Crystal  Symmetry  Case  Method  Result
KLiAl2Te4  P2_1/c  (10-2) facet  ML-RPBE  RPBE adsorption energy of OH 0.15 eV
TiZnGe  I4/mmm  (112) facet  ML-RPBE  H adsorption energy (RPBE) -0.18 eV
Co5Si2B  I4/mcm  (111) surface  ML-RPBE  RPBE adsorption energy of OH -0.44 eV
LiY6Pt  Fm-3m  (111) facet  ML-RPBE  O adsorption energy (RPBE) -3.51 eV